Machine-learning estimates, not calculations

{"formula": "ferroelectric orthorhombic HfO2", "case": "interstitial vanadium atom neighboring Ca replacing Hf", "xc": "surrogate HSE06", "binding energy (positive if they attract) (Ca_Hf(-2) + vanadium_i(+3) → Ca_Hf–vanadium_i(+1)) [eV]": 1.64}
{"formula": "3C-SiC", "case": "Va_{C}-mediated Hf_{C} diffusion, q = +2", "xc": "surrogate r2SCAN", "migration barrier [eV]": 6.32}